Surrogate-model predictions

Compound, Theory, Remark, Result
Ta₅B₆(010) on a Sn(110) substrate, estimated r2SCAN+rVV10, -, interface separation energy 2.71 J/m2
ZrO2-ended cubic perovskite-structured BaZrO₃(001) covered by Mo(110), estimated r2SCAN+rVV10, this method failed a lab check: a work of adhesion's change between two substrates, work of interfacial separation per unit area 1.44 J/m2
LiCoO₂(0001) on a RbF(100) substrate, estimated r2SCAN+rVV10, -, interface separation energy 0.82 J/m2
TiC(100) on a Cu₂ZnSiS₄(010) substrate, estimated r2SCAN+rVV10, this method failed a lab check: work of separation, interface separation energy 0.79 J/m2